At the ML model of a dielectric-dependent hybrid with spin–orbit coupling level, the junction between β-AlGaO₃ and β-Al₀.₅In₀.₂₅Ga₁.₂₅O₃ on β-Al₀.₅Ga₁.₅O₃(010) (remark: this method failed a lab check) shows a valence band offset of the first layer with respect to the second layer of -0.13 eV.
According to an ML model of a dielectric-dependent hybrid with spin–orbit coupling, the junction between β-Al₀.₇₅In₀.₅Ga₀.₇₅O₃ and β-AlGa₀.₇₅In₀.₂₅O₃ on β-Al₀.₂₅Ga₁.₇₅O₃(2̄01) (remark: this method failed a lab check) has a valence band offset of the first layer with respect to the second layer of 0.37 eV.
According to an ML model of a dielectric-dependent hybrid with spin–orbit coupling, the junction between β-Al₀.₇₅In₀.₅Ga₀.₇₅O₃ and β-AlGaO₃ on β-AlGaO₃(2̄01) (remark: this method failed a lab check) has a valence band offset of the first layer with respect to the second layer of 0.59 eV.
According to an ML model of a dielectric-dependent hybrid with spin–orbit coupling, the junction between Ba₀.₅Pb₀.₅Hf₀.₂₅Ti₀.₇₅O₃ and KNbO₃ on YLuO₃(001) (remark: this method failed a lab check) has a valence band offset of the first layer with respect to the second layer of 0.41 eV.
At the ML model of a dielectric-dependent hybrid with spin–orbit coupling level, the junction between β-AlGaO₃ and β-AlGa₀.₇₅In₀.₂₅O₃ on β-Al₁.₂₅In₀.₂₅Ga₀.₅O₃(2̄01) (remark: this method failed a lab check) shows a valence band offset of the first layer with respect to the second layer of -0.19 eV.
At the ML model of a dielectric-dependent hybrid with spin–orbit coupling level, AgNbO3/Ba0.5Pb0.5Hf0.25Ge0.75O3 on KTa0.75Nb0.25O3(001) (remark: this method failed a lab check) shows a valence band offset of the first layer with respect to the second layer of 0.24 eV.
At the ML model of a dielectric-dependent hybrid with spin–orbit coupling level, the junction between Sr₀.₅Ba₀.₅TiO₃ and CaSnO₃ on Ca₀.₅Pb₀.₅Zr₀.₅Ge₀.₅O₃(001) (remark: this method failed a lab check) shows a valence band offset of the first layer with respect to the second layer of 1.14 eV.
According to an ML model of a dielectric-dependent hybrid with spin–orbit coupling, the junction between Na₀.₅K₀.₅NbO₃ and NaSb₀.₇₅Ta₀.₂₅O₃ on LaInO₃(001) (remark: this method failed a lab check) has a valence band offset of the first layer with respect to the second layer of 0.54 eV.
At the ML model of a dielectric-dependent hybrid with spin–orbit coupling level, the junction between CaHfO₃ and SrSnO₃ on SrTiO₃(001) (remark: this method failed a lab check) shows a valence band offset of the first layer with respect to the second layer of 0.43 eV.
According to an ML model of a dielectric-dependent hybrid with spin–orbit coupling, the junction between β-Ga₀.₅Al₁.₅O₃ and β-Ga₁.₇₅In₀.₂₅O₃ on β-Al₀.₅Ga₁.₅O₃(010) (remark: this method failed a lab check) has a valence band offset of the first layer with respect to the second layer of -0.12 eV.
According to an ML model of a dielectric-dependent hybrid with spin–orbit coupling, the junction between β-AlGa₀.₇₅In₀.₂₅O₃ and β-Ga₀.₅Al₁.₅O₃ on β-AlGaO₃(010) (remark: this method failed a lab check) has a valence band offset of the first layer with respect to the second layer of 0.09 eV.
At the ML model of a dielectric-dependent hybrid with spin–orbit coupling level, Sr0.5Pb0.5Sn0.75Ti0.25O3/PbHf0.75Ti0.25O3 on KTaO3(001) (remark: this method failed a lab check) shows a valence band offset of the first layer with respect to the second layer of -0.19 eV.
According to an ML model of a dielectric-dependent hybrid with spin–orbit coupling, the junction between Pb₀.₅Ca₀.₅HfO₃ and Ca₀.₅Ba₀.₅HfO₃ on SrZr₀.₂₅Sn₀.₇₅O₃(001) (remark: this method failed a lab check) has a valence band offset of the first layer with respect to the second layer of 1.50 eV.
At the ML model of a dielectric-dependent hybrid with spin–orbit coupling level, the junction between LaSc₀.₅Al₀.₅O₃ and Na₀.₅K₀.₅TaO₃ on NdScO₃(001) (remark: this method failed a lab check) shows a valence band offset of the first layer with respect to the second layer of -0.02 eV.
At the ML model of a dielectric-dependent hybrid with spin–orbit coupling level, the junction between KNbO₃ and SrZrO₃ on SrSnO₃(001) (remark: this method failed a lab check) shows a valence band offset of the first layer with respect to the second layer of 0.64 eV.
According to an ML model of a dielectric-dependent hybrid with spin–orbit coupling, the junction between PbTiO₃ and Ag₀.₅K₀.₅TaO₃ on LSAT(001) (remark: this method failed a lab check) has a valence band offset of the first layer with respect to the second layer of 0.87 eV.
At the ML model of a dielectric-dependent hybrid with spin–orbit coupling level, NaSbO3/BiGaO3 on Ba0.5Pb0.5HfO3(001) (remark: this method failed a lab check) shows a valence band offset of the first layer with respect to the second layer of -1.05 eV.
According to an ML model of a dielectric-dependent hybrid with spin–orbit coupling, the junction between Sr₀.₅Ba₀.₅HfO₃ and BaTi₀.₂₅Hf₀.₇₅O₃ on SrSnO₃(001) (remark: this method failed a lab check) has a valence band offset of the first layer with respect to the second layer of -0.18 eV.
At the ML model of a dielectric-dependent hybrid with spin–orbit coupling level, the junction between BaTi₀.₇₅Sn₀.₂₅O₃ and BaSnO₃ on SrTiO₃(001) (remark: this method failed a lab check) shows a valence band offset of the first layer with respect to the second layer of 0.60 eV.
According to an ML model of a dielectric-dependent hybrid with spin–orbit coupling, Sr0.5Ca0.5SnO3/Sr0.5Pb0.5TiO3 on LaIn0.5Lu0.5O3(001) (remark: this method failed a lab check) has a valence band offset of the first layer with respect to the second layer of -1.45 eV.
At the ML model of a dielectric-dependent hybrid with spin–orbit coupling level, the junction between NaNbO₃ and Pb₀.₅Ba₀.₅SnO₃ on PrScO₃(001) (remark: this method failed a lab check) shows a valence band offset of the first layer with respect to the second layer of 0.08 eV.
According to an ML model of a dielectric-dependent hybrid with spin–orbit coupling, the junction between β-AlGa₀.₇₅In₀.₂₅O₃ and β-Al₁.₅In₀.₂₅Ga₀.₂₅O₃ on β-Ga₂O₃(001) (remark: this method failed a lab check) has a valence band offset of the first layer with respect to the second layer of 0.16 eV.
According to an ML model of a dielectric-dependent hybrid with spin–orbit coupling, the junction between KTaO₃ and NaSbO₃ on La₀.₅Y₀.₅Ga₀.₂₅Sc₀.₇₅O₃(001) (remark: this method failed a lab check) has a valence band offset of the first layer with respect to the second layer of 0.44 eV.
At the ML model of a dielectric-dependent hybrid with spin–orbit coupling level, the junction between Sr₀.₅Pb₀.₅Hf₀.₇₅Ge₀.₂₅O₃ and SrSn₀.₇₅Zr₀.₂₅O₃ on SrSnO₃(001) (remark: this method failed a lab check) shows a valence band offset of the first layer with respect to the second layer of 1.31 eV.
At the ML model of a dielectric-dependent hybrid with spin–orbit coupling level, the junction between BaTi₀.₇₅Sn₀.₂₅O₃ and AgTaO₃ on BaSn₀.₂₅Ti₀.₇₅O₃(001) (remark: this method failed a lab check) shows a valence band offset of the first layer with respect to the second layer of -0.55 eV.
According to an ML model of a dielectric-dependent hybrid with spin–orbit coupling, the junction between NaSb₀.₂₅Ta₀.₇₅O₃ and KNb₀.₅Ta₀.₅O₃ on SrHf₀.₅Ge₀.₅O₃(001) (remark: this method failed a lab check) has a valence band offset of the first layer with respect to the second layer of -0.31 eV.
At the ML model of a dielectric-dependent hybrid with spin–orbit coupling level, the junction between Bi₀.₅La₀.₅LuO₃ and K₀.₅Na₀.₅Ta₀.₇₅Nb₀.₂₅O₃ on KNbO₃(001) (remark: this method failed a lab check) shows a valence band offset of the first layer with respect to the second layer of 1.08 eV.
According to an ML model of a dielectric-dependent hybrid with spin–orbit coupling, the junction between β-Al₁.₂₅In₀.₅Ga₀.₂₅O₃ and β-AlGa₀.₇₅In₀.₂₅O₃ on β-Al₀.₅In₀.₂₅Ga₁.₂₅O₃(2̄01) (remark: this method failed a lab check) has a valence band offset of the first layer with respect to the second layer of 0.15 eV.
According to an ML model of a dielectric-dependent hybrid with spin–orbit coupling, PbZr0.25Sn0.75O3/CaSnO3 on NaTa0.75Nb0.25O3(001) (remark: this method failed a lab check) has a valence band offset of the first layer with respect to the second layer of 1.42 eV.
At the ML model of a dielectric-dependent hybrid with spin–orbit coupling level, the junction between KSb₀.₅Ta₀.₅O₃ and CaZrO₃ on K₀.₅Ag₀.₅TaO₃(001) (remark: this method failed a lab check) shows a valence band offset of the first layer with respect to the second layer of -0.17 eV.
At the ML model of a dielectric-dependent hybrid with spin–orbit coupling level, the junction between β-Al₀.₇₅In₀.₅Ga₀.₇₅O₃ and β-Ga₁.₅Al₀.₅O₃ on β-Al₀.₇₅Ga₁.₂₅O₃(001) (remark: this method failed a lab check) shows a valence band offset of the first layer with respect to the second layer of 0.19 eV.
According to an ML model of a dielectric-dependent hybrid with spin–orbit coupling, the junction between SrGeO₃ and NaSbO₃ on GdScO₃(001) (remark: this method failed a lab check) has a valence band offset of the first layer with respect to the second layer of 0.84 eV.